Estimated by a model fitted to DFT

formula & theory & work of separation (WoS) [J m⁻²] \\
\hline
Ta2N(10-10) (P-31m) on Re(0001) (P6_3/mmc) & estimated r2SCAN+rVV10 & 4.79 \\
CaNb2O6(010) (Pbcn) on Gd3NbO7(100) (Cmcm) & estimated r2SCAN+rVV10 & 1.85 \\
Nb2AlC(10-10) (P6_3/mmc) on NbTe4(110) (P4/mcc) & estimated r2SCAN+rVV10 & 1.19 \\
AlP(111)A (F-43m) on SrMg2As2(0001) (P-3m1) & estimated r2SCAN+rVV10 & 1.17 \\